Surrogate-model predictions

surrogate r2SCAN+rVV10 predicts that P2/c ZnWO4(110) with a P-3m1 SiTe2(0001) overlayer (remark: this method failed a lab check: work of separation) has a work of separation of 0.37 J/m^2.

surrogate r2SCAN+rVV10 predicts that Fm-3m KCl(100) with a Fm-3m Rb2TeCl6(100) overlayer has a work of separation of 0.17 J/m^2.

surrogate r2SCAN+rVV10 predicts that Cmcm NiB(111) on P4/mbm V3B2(110) has a work of separation of 5.09 J/m^2.

surrogate r2SCAN+rVV10 gives TiAl(101) on LaGaO3(120) (orthorhombic perovskite structure) (remark: this method failed a lab check: a work of adhesion's change between two substrates) a work of separation of 2.1 J/m^2.

surrogate r2SCAN+rVV10 predicts that I4/mcm Ta5Ge3(110) with a Pm-3n Nb3Pt(110) overlayer has a work of separation of 5.07 J/m^2.

surrogate r2SCAN+rVV10 predicts that Cmcm YGe3(021) with an I4/m Zr5Te4(110) overlayer has a work of separation of 1.1 J/m^2.

surrogate r2SCAN+rVV10 gives P42/mnm CoGa3(111) with a P63/mmc Zr2InN(0001) overlayer a work of separation of 3.65 J/m^2.

surrogate r2SCAN+rVV10 gives Pm-3m KZnF3(110) with an Ibam SiSe2(010) overlayer a work of separation of 0.21 J/m^2.

surrogate r2SCAN+rVV10 predicts that P63/mmc InGaO3(11-20) with a Pm-3m CoGa(110) overlayer (remark: this method failed a lab check: work of separation) has a work of separation of 1.57 J/m^2.

surrogate r2SCAN+rVV10 predicts that P4mm BaTiO3(110) with a Fm-3m Co2MnGa(110) overlayer (remark: this method failed a lab check: work of separation) has a work of separation of 1.65 J/m^2.

surrogate r2SCAN+rVV10 gives P63/mmc WB2(0001) with a R-3m Pt2Te3(0001) overlayer a work of separation of 2.06 J/m^2.

surrogate r2SCAN+rVV10 gives P-3m1 Ba3MgNb2O9(0001) with a Pm-3m BaMoO3(111) overlayer (remark: this method failed a lab check: work of separation) a work of separation of 2.5 J/m^2.

surrogate r2SCAN+rVV10 gives Ag(001) on Ti-ended CaTiO3(010) (orthorhombic perovskite structure) (remark: this method failed a lab check: a work of adhesion's change between two substrates) a work of separation of 0.86 J/m^2.

surrogate r2SCAN+rVV10 predicts that I4mm BaSrTi2O6(110) [perovskite (100)] with a Cmcm CrB(010) overlayer (remark: this method failed a lab check: work of separation) has a work of separation of 4.56 J/m^2.

surrogate r2SCAN+rVV10 predicts that R-3m RbLuSe2(10-14) with a Fm-3m Co(100) overlayer (remark: this method failed a lab check: work of separation) has a work of separation of 1.02 J/m^2.

surrogate r2SCAN+rVV10 predicts that Fm-3m SrS(100) with a R-3m Bi2Te2S(0001) overlayer has a work of separation of 0.34 J/m^2.